Estimates for ideal, clean interfaces

TiAl3(112) deposited on GaF3(01-12) was studied in ML-estimated r2SCAN+rVV10 (remark: this method failed a lab check: work of separation), where its interface separation energy equals 1 J m-2.
Within ML-estimated r2SCAN+rVV10, PdCu3(110) deposited on YRh2(100) is found to have an interface separation energy of 3.3 J m-2.
Within ML-estimated r2SCAN+rVV10, C2/m TaSb2(10-1) on P63/mmc Ru(0001) is found to have an interface separation energy of 2.4 J m-2.
Within ML-estimated r2SCAN+rVV10, LuPd(110) deposited on tetragonal MoO2(100) is found to have an interface separation energy of 2.6 J m-2.
P63/mmc Ti3SiC2(0001) on R-3m RbLaSe2(10-14) was studied in ML-estimated r2SCAN+rVV10 (remark: this method failed a lab check: work of separation), where its interface separation energy equals 1.4 J m-2.
Within ML-estimated r2SCAN+rVV10, Pmmn Cu3Al(100) on Im-3m Mo(110) is found to have an interface separation energy of 4.1 J m-2.
MoB(001) deposited on InSb(100) was studied in ML-estimated r2SCAN+rVV10 (remark: this method failed a lab check: work of separation), where its interface separation energy equals 1.7 J m-2.
Within ML-estimated r2SCAN+rVV10, CoSi2(110) deposited on HfRu(110) is found to have an interface separation energy of 4.1 J m-2.